Estimates, from a fitted model

ML-estimated Debye characteristic temperature [kelvins]:
SrVZnAs₂O₉ (No. 61) = 378
YCrGe3 = 287
SmIn4Pt = 212
CuRh₂Se₃.₈₇Te₀.₁₃ (No. 227) = 197
scandium selenide Sc₂Se₃ = 297
BaCu2P2 = 307
Mn2.66Rh5B0.26P1.74 = 345
barium nickel germanide BaNiGe₃ (No. 107) = 314